ML estimates.

We ran an ML model of an optimally tuned hybrid with spin-orbit coupling on Cd2Si2N3P (space group Pnc2) and found that its predicted band gap is 2.6 eV.
We ran ML-HSE06 hybrid DFT on BaGeAs2O6 (space group Pa-3) and found that its predicted band gap is 4.2 eV.
When HfZrO2Se2 (space group #51) is calculated with ML-HSE06 hybrid DFT, the predicted band gap is 1.9 eV.
We ran ML-HSEsol on Sc16In7SbSe32 (space group P-43m) and found that its predicted band gap is 0.2 eV.